According to ML-DFT (r2SCAN), a neutral Cd vacancy in Cd2MgMoO6 [Fm-3m, No. 225] (Cd-rich chemical potentials) has an E_form of 5.23 eV.
At the ML-DFT (r2SCAN) level, a neutral Ga vacancy in BaTi2Ga9SnTePd [Pm, No. 6] (Ga-rich chemical potentials) shows an E_form of 0.70 eV.
At the ML-hybrid DFT (HSE06) level, a neutral O vacancy in CsNa2VO4 [I-42m] (O-rich) shows an E_form of 5.40 eV.
At the ML-DFT (r2SCAN) level, a neutral Sr vacancy in SrGeF [R-3m, No. 166] (Sr-rich chemical potentials) shows an E_form of 4.06 eV.
At the ML-r2SCAN+rVV10 level, a neutral Fe vacancy in CuFeO2 [Pmna, No. 53] (Fe-rich chemical potentials) shows an E_form of 3.96 eV.
According to ML-DFT (r2SCAN), a neutral Ni vacancy in ZnCuNi3 [Cmcm, No. 63] (Ni-rich chemical potentials) has an E_form of 1.01 eV.
At the ML-DFT (r2SCAN) level, a neutral Cu vacancy in Cu2ZnGeS4 [I-42m] (Cu-rich) shows an E_form of 0.49 eV.
According to ML-DFT (r2SCAN), a neutral Pd vacancy in PdPtS2 [C2/m] (Pd-rich) has an E_form of 1.84 eV.
At the ML-DFT (r2SCAN) level, a neutral S vacancy in AgSbS2 [R-3] (S-rich) shows an E_form of 1.47 eV.
At the ML-DFT (r2SCAN) level, a neutral S vacancy in Pr3CrWO6S3 [P63/m, No. 176] (S-rich chemical potentials) shows an E_form of 2.81 eV.
At the ML-DFT (r2SCAN) level, a neutral In vacancy in Mg2IrIn3 [R-3m, No. 166] (In-rich chemical potentials) shows an E_form of 0.66 eV.
At the ML-DFT (r2SCAN) level, a neutral Cl vacancy in Ba3PbBr5Cl3 [P2221, No. 17] (Cl-rich chemical potentials) shows an E_form of 4.38 eV.
At the ML-DFT (r2SCAN) level, a neutral Ti vacancy in Ti7SiC8 [Fm-3m, No. 225] (Ti-rich chemical potentials) shows an E_form of 6.74 eV.
According to ML-DFT (r2SCAN), a neutral Sr vacancy in Sr2ZnSi2 [C2/m, No. 12] (Sr-rich chemical potentials) has an E_form of 2.45 eV.
At the ML-DFT (r2SCAN) level, a neutral Ge vacancy in WGe12 [Im-3, No. 204] (Ge-rich chemical potentials) shows an E_form of 2.06 eV.
At the ML-DFT (r2SCAN) level, a neutral N vacancy in Li2CeN2 [P-3m1, No. 164] (N-rich chemical potentials) shows an E_form of 3.25 eV.
At the ML-DFT (r2SCAN) level, a neutral O vacancy in CuRhO2 [R-3m, No. 166] (O-rich chemical potentials) shows an E_form of 3.24 eV.
According to ML-DFT (r2SCAN), a neutral N vacancy in HfMoN2 [Pnma, No. 62] (N-rich chemical potentials) has an E_form of 2.04 eV.
According to ML-DFT (r2SCAN), a neutral O vacancy in Ag2GaBO4 [P-3m1, No. 164] (O-rich chemical potentials) has an E_form of 3.80 eV.
At the ML-DFT (r2SCAN) level, a neutral O vacancy in K2V2InGa3O12 [Aea2, No. 41] (O-rich chemical potentials) shows an E_form of 3.76 eV.
At the ML-r2SCAN+rVV10 level, a neutral Bi vacancy in Sr2BiAlTe5 [Cmc21, No. 36] (Bi-rich chemical potentials) shows an E_form of 2.53 eV.
According to ML-DFT (r2SCAN), a neutral N vacancy in ScRb2N2 [Immm, No. 71] (N-rich chemical potentials) has an E_form of 0.61 eV.
According to ML-r2SCANh, a neutral Te vacancy in ZnGaPTe [R3m] (Te-rich) has an E_form of 2.56 eV.
At the ML-DFT (r2SCAN) level, a neutral C vacancy in CaC2 [I4/mmm, No. 139] (C-rich chemical potentials) shows an E_form of 2.47 eV.
At the ML-DFT (r2SCAN) level, a neutral O vacancy in Y2Cu2O2SeS [P4mm, No. 99] (O-rich chemical potentials) shows an E_form of 6.47 eV.
According to ML-DFT (r2SCAN), a neutral Ge vacancy in OsBeGe [Fdd2, No. 43] (Ge-rich chemical potentials) has an E_form of 2.21 eV.
According to ML-DFT (r2SCAN), a neutral Si vacancy in Ge7SiO16 [Fmmm] (Si-rich) has an E_form of 14.54 eV.
At the ML-DFT (r2SCAN) level, a neutral O vacancy in Mg3Ta2O8 [Cmce, No. 64] (O-rich chemical potentials) shows an E_form of 6.34 eV.
According to ML-DFT (r2SCAN), a neutral Si vacancy in Ti6In2Si [P-62m, No. 189] (Si-rich chemical potentials) has an E_form of 3.75 eV.
According to ML-r2SCAN+rVV10, a neutral Te vacancy in Mg2CdBeTe4 [P-42m, No. 111] (Te-rich chemical potentials) has an E_form of 2.96 eV.
According to ML-r2SCAN+rVV10, a neutral Sb vacancy in Mg5Sb4 [Cmce, No. 64] (Sb-rich chemical potentials) has an E_form of 1.33 eV.
At the ML-DFT (r2SCAN) level, a neutral Ni vacancy in Yb2NiPt3 [R-3m, No. 166] (Ni-rich chemical potentials) shows an E_form of 1.04 eV.